Surrogate-model predictions

[ML-estimated HSE06] ferroelectric orthorhombic HfO2, P on Hf's site next to Zr on Hf's site: binding energy (positive if they attract) (between neutral defects) = 0.06 eV
[estimated HSE06] α-GaN, S substituting for N in the first coordination shell of interstitial O: defect-pair binding energy for S_N(+1) + O_i(0) → S_N–O_i(+1) = -0.02 eV
[ML-estimated HSE06] 4H-SiC (space group P63mc), substitutional Ge on the Si sublattice next to a Zn_Si substitution: binding energy of the pair in charge state -2 = -0.08 eV
[estimated HSE06] diamond, complex of scandium at a carbon site and a carbon vacancy: equilibrium binding energy at mid-gap = 8.09 eV
[estimated HSE06] bixbyite In2O3, F in place of one O atom paired with substitutional I on the O sublattice: E_B (neutral) = -0.12 eV
[estimated HSE06] diamond cubic Si (space group Fd-3m), Fe_i-Na_i pair: binding energy of the +2 complex = -0.25 eV
[ML-estimated HSE06] w-AlN, Ti at a site normally held by Al with a single Cd atom replacing Al as its nearest neighbour: binding energy of the complex formed via Cd_Al(-1) + Ti_Al(-1) → Cd_Al–Ti_Al(-2) = -0.46 eV
[ML-estimated HSE06] alpha-quartz SiO2 (space group P3221), substitutional Ba on the Si sublattice next to substitutional N on the O sublattice: energy lowering upon pairing, Ba_Si(-1) + N_O(0) → Ba_Si–N_O(-1) = 2.17 eV